Crystal & Space group & Case & Theory & Remark & Result \\
\hline
CuInSSe & R$\bar{3}$m & - & ML-DFT-r2SCAN & - & formation energy per atom -0.51 eV per atom \\
BeBr$_{3}$MgO$_{5}$Pr$_{3}$ & P2$_{1}$/c & - & ML-r2SCAN+rVV10 & - & shear modulus of elasticity 35.2 GPa \\
amorphous Ga48Y24Se17Mg11 oxide & - & - & ML-r2SCAN+rVV10 & a learned potential made the glass & Young's modulus (Y) 97 GPa \\
ZnSe/GaAs$_{1-x}$P$_{x}$ (x = 0.625) heterojunction, coherently strained to (001)-oriented InP & - & - & ML-HSE06 + spin-orbit coupling & this method failed a lab check & conduction band lineup (GaAs$_{0.375}$P$_{0.625}$ measured from ZnSe) -0.08 eV \\
Fm$\bar{3}$m CaF$_{2}$(111) grown on Cmc2$_{1}$ BaZnF$_{4}$(010) & - & - & ML-r2SCAN+rVV10 with HSE06 band edges & - & valence band lineup (CaF$_{2}$ measured from BaZnF$_{4}$) -0.34 eV \\
Hg$_{2}$Na$_{9}$S$_{12}$VW & P$\bar{4}$ & - & ML-r2SCAN and r2SCAN+rVV10 & - & electronic dielectric constant 4.52 \\
CoGdMn$_{2}$O$_{11}$SbSr$_{2}$ & Cmcm & - & ML-r2SCAN+U & without LO-TO splitting & highest optical phonon frequency at Γ 737 cm-1 \\
Ge/In0.625Ga0.375As on In0.5625Ga0.4375As(001) & - & - & ML-HSE06 + spin-orbit coupling & this method failed a lab check & conduction band lineup (In$_{0.625}$Ga$_{0.375}$As measured from Ge) -0.17 eV \\
B$_{2}$CCa & P4$_{2}$/mbc & - & ML-DFT-r2SCAN & - & formation energy per atom -0.33 eV per atom \\
Imma Zn2SnO4(001) [spinel (100)] on Fm-3m MnS(100) & - & - & ML-r2SCAN+rVV10 & this method failed a lab check & interface separation energy 1.44 J/m2 \\
amorphous Si53La47 oxide & - & - & ML-DFT-r2SCAN & a learned potential made the glass & DC dielectric constant 13.3 \\
As$_{4}$Ca$_{3}$Cu$_{2}$Zn$_{2}$ & P$\bar{3}$m1 & bismuth at the calcium position & ML-DFT-HSE06 & further charges may be stable & (0/−) level relative to the valence band maximum 0.22 eV \\
AgBiSb & Pm$\bar{3}$m & (100) surface & an ML model of the study of adsorption in HSE06+D4 (starting from r2SCAN's structures) & - & H* adsorption energy ΔE$_{ads}$ (hybrid DFT, HSE06+D4) 0.23 eV \\
PtAlO4 & I41md & - & ML-DFT-HSE06 & - & estimated energy band gap 0.00 eV \\
a-Si0.84Ta0.16OxNy (N/(N+O) = 0.29) & - & - & an ML model of a learned potential & - & density (d) 3.44 g/cm3 \\
Ga$_{4}$O$_{15}$Sr$_{6}$Y$_{2}$ & C2 & cerium at the yttrium position, in the growth that favours it most & ML-r2SCAN with HSE06 band edges & further charges may be stable & defect formation energy at mid-gap -0.51 eV \\
As$_{4}$K$_{2}$Mg$_{3}$Si & C222 & - & ML-DFT-r2SCAN & - & effective mass of electrons 0.48 m₀ \\
RuSi & Pm$\bar{3}$m & (100) surface & ML-DFT-r2SCAN & - & WF 4.58 eV \\
In$_{x}$Al$_{1-x}$As (x = 0.5)/In$_{0.125}$Ga$_{0.875}$As$_{0.125}$Sb$_{0.875}$ heterojunction, coherently strained to (001)-oriented In$_{0.75}$Al$_{0.25}$As & - & - & ML-HSE06 + spin-orbit coupling & this method failed a lab check & valence band lineup (In$_{0.5}$Al$_{0.5}$As measured from In$_{0.125}$Ga$_{0.875}$As$_{0.125}$Sb$_{0.875}$) -0.92 eV \\
InO$_{8}$TlW$_{2}$ & Pmn2$_{1}$ & - & ML-DFT-r2SCAN & - & ε$_{s}$ 16.9 \\
amorphous Si98Y2 oxide & - & - & ML-r2SCAN+rVV10 & a learned potential made the glass & formation energy -2.99 eV per atom \\
I$\bar{4}$ ZnAl$_{2}$Te$_{4}$(100) grown on P$\bar{4}$m2 AlInP$_{2}$(100) [zincblende (110)] & - & - & ML-r2SCAN+rVV10 with HSE06 band edges & - & valence band lineup (ZnAl$_{2}$Te$_{4}$ measured from AlInP$_{2}$) -0.04 eV \\
MnRu$_{8}$V$_{3}$Y$_{6}$ & Cmc2$_{1}$ & (201) surface & ML-DFT-r2SCAN & - & surface energy γ 1.84 J/m2 \\
Bi$_{3}$La$_{4}$Te & I4/mmm & - & ML-DFT-HSE06 & - & estimated energy band gap 0.00 eV \\
MoTaTi$_{2}$ & Immm & - & ML-DFT-r2SCAN & - & estimated energy band gap 0.00 eV \\
a-B$_{67}$C$_{23}$N$_{10}$ (mass density 1.539 g cm⁻³) & - & - & ML-r2SCAN+rVV10 & a learned potential made the glass & formation energy 0.19 eV per atom \\
CrFe$_{6}$O$_{9}$Ti$_{3}$ & P4/mbm & neutral oxygen vacancy, O-rich & ML-DFT-r2SCAN & - & formation enthalpy 4.49 eV \\
Cu$_{2}$Nb$_{5}$Pt$_{6}$Zn$_{2}$ & C2 & - & ML-r2SCAN, quasi-harmonic to first order & - & average linear CTE at room temperature (r2SCAN) 8.5 10⁻⁶/K \\
Fe$_{4}$N$_{2}$O & I4/mmm & - & ML-DFT-PBEsol & - & shear modulus of elasticity 91 GPa \\
calcium vanadate fluorapatite (Ca$_{5}$FO$_{12}$V$_{3}$) & - & fluorine vacancy & ML-DD-RSH-CAM & further charges may be stable & (+/0) level relative to the valence band maximum 5.69 eV \\
AlO$_{6}$RhTe & P$\bar{3}$1c & (10$\bar{1}$2) surface, from the bulk band edges & ML-DFT-HSE06 & - & E$_{vac}$ − E$_{VBM}$ 8.02 eV \\
BrCl$_{2}$MgNa & Pnma & (210) surface & ML-DFT-r2SCAN & - & E$_{vac}$ − E$_{VBM}$ 7.22 eV \\